Properties predicted by machine learning:

Compound; Method; Remark; Volumetric mass density [g/cm³]
a-Ge28W12Te20Se40; ML-r2SCAN+rVV10; a learned potential made the glass; 5.33
amorphous 87ZrO2–13Ta2O5 (mol%); ML-r2SCAN+rVV10; a learned potential made the glass; 6.21
a-Sb30Te54Se16; ML-r2SCAN+rVV10; a learned potential made the glass; 5.73
amorphous 55Ta2O5–45HfO2 (mol%); ML-r2SCAN+rVV10; a learned potential made the glass; 8.06
amorphous Y34Hf34Ti23Si9 oxide; ML-r2SCAN+rVV10; a learned potential made the glass; 6.22
amorphous W92Zr8 oxide; ML-r2SCAN+rVV10; a learned potential made the glass; 5.34
amorphous 17.6Ga2O3–36.5ZnO–22.4SnO2–23.5SiO2 (mol%); ML-r2SCAN+rVV10; a learned potential made the glass; 4.97
amorphous 58Y2O3–42Ta2O5 (mol%); ML-r2SCAN+rVV10; a learned potential made the glass; 6.71
amorphous 74TiO2–26SrO (mol%); ML-r2SCAN+rVV10; a learned potential made the glass; 4.08
amorphous Ge84Sn16 oxide; ML-r2SCAN+rVV10; a learned potential made the glass; 4.06
amorphous 38.8Sc2O3–26.4Nb2O5–34.7BaO (mol%); ML-r2SCAN+rVV10; a learned potential made the glass; 4.57
amorphous 57BaO–22HfO2–21SnO2 (mol%); ML-r2SCAN+rVV10; a learned potential made the glass; 6.25